| formula | symmetry | functional | result |
|---|---|---|---|
| InFe2F9 | Pnma | ML-DFT (r2SCAN) | 12 component of the elastic stiffness tensor in Voigt notation 21 GPa |
| ScZr4CdSb2 | I4/mcm | ML-r2SCAN+rVV10 | E 128 GPa |
| CaPbTi2O6 | Amm2 | ML-DFT (PBEsol) | estimated minimum direct band gap 2.19 eV |
| Ba4Sr2Ca3 | C2/m | ML-DFT (r2SCAN) | width of the energy range where the principal components of Re ε differ in sign 0.000 eV |